Estimated by a model fitted to DFT

Compound & Space group & Case & Theory & Result \\
\hline
β-Si3N4 & P63/m & Ag on Si's site next to Ge on Si's site & ML-HSE06 hybrid DFT & E$_b$ (energy released on pairing) for Ag$_{Si}^{0}$ + Ge$_{Si}^{0}$ ⇌ (Ag$_{Si}$-Ge$_{Si}$)$^{0}$ 0.08 eV \\
HfSiO$_4$ & I4$_1$/amd & Ba-for-Hf substitution adjacent to a Ti-for-Hf substitution & ML-predicted HSE06 hybrid DFT & E$_b$ (energy released on pairing) for Ba$_{Hf}^{0}$ + Ti$_{Hf}^{0}$ ⇌ (Ba$_{Hf}$-Ti$_{Hf}$)$^{0}$ 0.67 eV \\
ordered Hf$_{0.5}$Zr$_{0.5}$O$_2$ & Pc & Sc-for-Hf substitution adjacent to the O self-interstitial, ordered alloy phase & ML-HSE06 hybrid DFT & E$_b$ (energy released on pairing) for E$_F$ at the CBM -0.04 eV \\
wurtzite GaN & - & Br-for-N substitution adjacent to an interstitial F atom & estimated HSE06 hybrid DFT & E$_b$ (energy released on pairing) for Br$_{N}^{2+}$ + F$_{i}^{-}$ ⇌ (Br$_{N}$-F$_{i}$)$^{+}$ 1.34 eV \\
cuprite Cu$_2$O & - & Hf-for-Cu substitution adjacent to a Na-for-Cu substitution & surrogate HSE06 hybrid DFT & E$_b$ (energy released on pairing) for E$_F$ at the CBM 0.11 eV \\
ZrSiO4 & I41/amd & Sn on Si's site next to a vacancy of Zr & surrogate HSE06 hybrid DFT & E$_b$ (energy released on pairing) for Sn$_{Si}^{0}$ + v$_{Zr}^{4-}$ ⇌ (Sn$_{Si}$-v$_{Zr}$)$^{4-}$ 0.5 eV \\
rhombohedral LaAlO3 & R-3c & Mn on La's site next to Ti on La's site & surrogate HSE06 hybrid DFT & E$_b$ (energy released on pairing) for E$_F$ at the VBM -0.02 eV \\
zinc blende InP & - & P antisite on the In site adjacent to an interstitial Co atom & estimated HSE06 hybrid DFT & E$_b$ (energy released on pairing) for P$_{In}^{+}$ + Co$_{i}^{+}$ ⇌ (P$_{In}$-Co$_{i}$)$^{2+}$ 0.19 eV \\
sapphire (Al$_2$O$_3$) & - & Hf-for-Al substitution adjacent to a Ta-for-Al substitution & ML-HSE06 hybrid DFT & E$_b$ (energy released on pairing) for Hf$_{Al}^{0}$ + Ta$_{Al}^{0}$ ⇌ (Hf$_{Al}$-Ta$_{Al}$)$^{0}$ 1.67 eV \\
zinc-blende CdTe & F-43m & Si on Cd's site next to interstitial H & estimated HSE06 hybrid DFT & E$_b$ (energy released on pairing) for Si$_{Cd}^{0}$ + H$_{i}^{+}$ ⇌ (Si$_{Cd}$-H$_{i}$)$^{+}$ 1.35 eV \\
monoclinic HfO$_2$ & - & interstitial Cu atom adjacent to an interstitial Cu atom & surrogate HSE06 hybrid DFT & E$_b$ (energy released on pairing) for neutral defects 1.31 eV \\
monoclinic ZrO2 & P21/c & Y on Zr's site next to interstitial O & ML-predicted HSE06 hybrid DFT & E$_b$ (energy released on pairing) for E$_F$ at midgap 0.03 eV \\
4H-SiC & - & Bi-for-Si substitution adjacent to a Ti-for-Si substitution & ML-predicted HSE06 hybrid DFT & E$_b$ (energy released on pairing) for E$_F$ at the CBM 0.14 eV \\
α-quartz SiO$_2$ & - & C-for-O substitution adjacent to a Cu-for-Si substitution & surrogate HSE06 hybrid DFT & E$_b$ (energy released on pairing) for C$_{O}^{0}$ + Cu$_{Si}^{-}$ ⇌ (C$_{O}$-Cu$_{Si}$)$^{-}$ 4.58 eV \\
wurtzite ZnO & P6$_3$mc & Ga-for-Zn substitution adjacent to an interstitial C atom & ML-estimated HSE06 hybrid DFT & E$_b$ (energy released on pairing) for Ga$_{Zn}^{+}$ + C$_{i}^{2+}$ ⇌ (Ga$_{Zn}$-C$_{i}$)$^{3+}$ -1.18 eV \\
rutile GeO$_2$ & P4$_2$/mnm & interstitial Fe atom adjacent to the Ge self-interstitial & surrogate HSE06 hybrid DFT & E$_b$ (energy released on pairing) for Fe$_{i}^{0}$ + Ge$_{i}^{2+}$ ⇌ (Fe$_{i}$-Ge$_{i}$)$^{2+}$ 0.91 eV \\
diamond cubic Si & - & interstitial Ni atom adjacent to an interstitial O atom & ML-HSE06 hybrid DFT & E$_b$ (energy released on pairing) for E$_F$ at the CBM 0.36 eV \\
c-BAs & - & Al-for-B substitution adjacent to an interstitial Na atom & surrogate HSE06 hybrid DFT & E$_b$ (energy released on pairing) for Al$_{B}^{0}$ + Na$_{i}^{+}$ ⇌ (Al$_{B}$-Na$_{i}$)$^{+}$ 0.15 eV \\
rutile SnO2 & P42/mnm & Ca on Sn's site next to interstitial F & ML-estimated HSE06 hybrid DFT & E$_b$ (energy released on pairing) for E$_F$ at midgap 0.54 eV \\
zinc blende ZnSe & - & Si-for-Zn substitution adjacent to an interstitial Cu atom & ML-estimated HSE06 hybrid DFT & E$_b$ (energy released on pairing) for Si$_{Zn}^{2+}$ + Cu$_{i}^{+}$ ⇌ (Si$_{Zn}$-Cu$_{i}$)$^{3+}$ -0.66 eV \\
zinc-blende ZnS & F-43m & Zr on Zn's site next to interstitial Na & ML-HSE06 hybrid DFT & E$_b$ (energy released on pairing) for E$_F$ at the VBM -0.82 eV \\
cubic Sc2O3 & Ia-3 & Ni on Sc's site next to interstitial H & ML-predicted HSE06 hybrid DFT & E$_b$ (energy released on pairing) for E$_F$ at the CBM -0.35 eV \\
wurtzite AlN & - & interstitial Cr atom adjacent to the N self-interstitial & ML-HSE06 hybrid DFT & E$_b$ (energy released on pairing) for Cr$_{i}^{2+}$ + N$_{i}^{+}$ ⇌ (Cr$_{i}$-N$_{i}$)$^{3+}$ -0.02 eV \\
CuAu-I ordered InGaAs2 & P-4m2 & W on Ga's site next to interstitial Fe, an ordered alloy & ML-HSE06 hybrid DFT & E$_b$ (energy released on pairing) for E$_F$ at midgap -0.08 eV \\
monoclinic Ga$_2$O$_3$ & - & Mg-for-Ga substitution adjacent to a Re-for-Ga substitution & estimated HSE06 hybrid DFT & E$_b$ (energy released on pairing) for Mg$_{Ga}^{-}$ + Re$_{Ga}^{4+}$ ⇌ (Mg$_{Ga}$-Re$_{Ga}$)$^{3+}$ 1.39 eV \\
InGaZnO4 & P2/m & Al on In's site next to Na on Zn's site, an ordered alloy & estimated HSE06 hybrid DFT & E$_b$ (energy released on pairing) for neutral defects 0.35 eV \\
zinc blende GaAs & F-43m & Y-for-Ga substitution adjacent to a missing As atom & estimated HSE06 hybrid DFT & E$_b$ (energy released on pairing) for Y$_{Ga}^{0}$ + v$_{As}^{-}$ ⇌ (Y$_{Ga}$-v$_{As}$)$^{-}$ 0.85 eV \\
BN & F-43m & C-for-B substitution adjacent to a Na-for-B substitution & surrogate HSE06 hybrid DFT & E$_b$ (energy released on pairing) for neutral defects 5.42 eV \\
Ge-I & - & substitutional P adjacent to an interstitial N atom & ML-predicted HSE06 hybrid DFT & E$_b$ (energy released on pairing) for E$_F$ at midgap 0.74 eV \\